Estimates, from a fitted model

# ML-estimated thermal conductivity [W/(m K)]; ML-estimated shear modulus [gigapascals]
Ni0.98Ba0.02F2 = 8, 44
GaBaO3 (#62) = 3.3, 37
NbCoSn0.5Ge0.5 = 9, 90
Mn3Cs12Ge2Cl26 = 0.51, 8
Zn3Ca4O7 = 3.2, 63
CuCo5P3 = 3.4, 90
SrH4SO6 = 1.0, 15
Sr0.05Ba0.95O = 1.5, 36